Surrogate-model predictions for real and hypothetical materials (not calculations).

compound & symmetry & system & functional & remark & result \\
\hline
Ca₃SiO₅(112) surface & I4/mcm & from the bulk band edges & ML-HSE & - & ionization potential 3.83 eV \\
MgInSn6 & P4/mmm & (102) surface & ML-r²SCAN & - & surface energy 0.35 J/m² \\
Na₁₀Pt₇Al₁₂O₃₆ & P2₁/c & - & ML-HSE & - & estimated band gap 3.13 eV \\
Zn dissolved in Ta at 750 K & - & - & ML-r²SCAN & - & free energy of segregation to grain boundaries -0.81 eV \\
amorphous La90Fe10 oxide & - & - & ML-r2SCAN+rVV10 & a learned potential made the glass & Young's modulus 77 GPa \\
La₉Ga₄AgSn₈Au & C2/m & - & ML-r²SCAN & - & plasma frequency 1.83 eV \\
amorphous Hf69Y18Ta13 oxide & - & - & ML-r2SCAN+rVV10 & a learned potential made the glass & Young's modulus 138 GPa \\
Ta dissolved in Al at 800 K & - & - & ML-r²SCAN & - & free energy of segregation to grain boundaries -0.31 eV \\
BaGeO₃ & R3̄m & K_Ba center & ML-DD-RSH-CAM & further charges may be stable & transition level above valence band (0/-1) 1.52 eV \\
a-Si₀.₇₂N₀.₂₈ (mass density 2.281 g cm⁻³) & - & - & ML-r2SCAN+rVV10 & a learned potential made the glass & Young's modulus 128 GPa \\
IrCuGe & P-6m2 & - & ML-r²SCAN & - & energy of formation -0.06 eV per atom \\
ZrNb₄V₈Zn₂ & C2 & - & ML-r²SCAN & - & plasma frequency 2.15 eV \\
Sc₂Cu₂P₃(102̄) surface & C2/m & - & ML-r²SCAN & - & adsorption energy of S by r2SCAN -1.07 eV \\
a-Nb₀.₉₂Si₀.₀₃La₀.₀₃Ta₀.₀₂O₂.₄₅₅ & - & - & ML-r2SCAN with HSE06's shift & a learned potential made the glass; this method failed a lab check & estimated Tauc gap 4.17 eV \\
IrPt2 & P4/nmm & (001) surface & ML-r²SCAN & - & work function 5.51 eV \\
monolayer phosphorene on TiSe2 & - & - & ML-r2SCAN+rVV10 with HSE06 band edges & this method failed a lab check & electron barrier 1.27 eV \\
amorphous InHfWOx (In:Hf:W = 62:31:7) & - & - & ML-r²SCAN & a learned potential made the glass & static dielectric constant 17.7 \\
Ti2N2S & Pmma & - & ML-r²SCAN & - & resistivity at 300 K 60 μΩ cm \\
InGa2AlO6 & Cm & - & ML-r2SCAN+rVV10 & - & mean electron mass 0.30 electron masses \\
AcAsO₄(112) surface & I4₁/a & from the bulk band edges & ML-r²SCAN & - & ionization potential 7.43 eV \\
amorphous B₂₀Co₇₃Si₇ alloy & - & - & ML-r²SCAN & a learned potential made the glass & formation energy -0.02 eV/atom \\
K₂In₂As₂O & C2/m & - & ML-r2SCAN+rVV10 & - & shear modulus 20.0 GPa \\
Rb₂Ca₃SiP₄ & C222 & - & ML-r2SCAN+rVV10 & - & shear modulus 15.2 GPa \\
Sc2InTe & Imma & - & ML-r²SCAN & - & shear modulus 30.8 GPa \\
Cs2Ru(NO)F5·2H2O & P21/c & Cs migration by the vacancy mechanism, charge: 1, path: the easiest & ML-r2SCAN on a learned potential's paths & - & migration barrier 0.56 eV \\
Rh₂Al₅(101̄1) surface & P6₃/mmc & - & ML-GGA-PBEsol & - & work function 4.29 eV \\
SrMg₂S₃ & P3̄m1 & Ag_Mg center, at the allowed chemical potentials that minimize its formation energy & ML-r2SCAN with HSE06 band edges & further charges may be stable & formation energy with Fermi level in mid gap 0.13 eV \\
TaN/SiGe(110) Schottky junction & - & - & ML-r2SCAN with HSE06 band edges & this method failed a lab check & electron barrier 0.77 eV \\
amorphous C₇Nb₉Ni₆₉P₁₅ alloy & - & - & ML-r²SCAN & a learned potential made the glass & density 8.10 g/cm³ \\
Ni30OsPt9 & I4/m & (211) surface & an ML model of the study of adsorption in HSE06+D4 (starting from r2SCAN's structures) & - & adsorption energy of H by HSE06+D4 -0.91 eV \\
LiBeAs & P4/nmm & temperature: 300 & ML-r2SCAN+rVV10 & - & mean lattice thermal conductivity with one isotope of each element at 300 K by the Boltzmann equation in r2SCAN 9.2 W/(m K) \\
Gd₂HfO₅ & Pnma & - & ML-HSE & - & estimated band gap 5.40 eV \\